InGaAs (In fraction 0.875)–AlAsSb (Sb fraction 0.9375) heterointerface, (001) orientation, at the in-plane lattice constant of GaAs by ML-HSE06 + SOC (remark: this method failed a lab check) => conduction-band edge of AlAs0.0625Sb0.9375 above that of In0.875Ga0.125As 0.59 eV
InAlP (In fraction 0.8125)–InSb heterointerface, (110) orientation, at the in-plane lattice constant of InP by ML-HSE06 + SOC (remark: this method failed a lab check) => conduction-band edge of InSb above that of In0.8125Al0.1875P -0.17 eV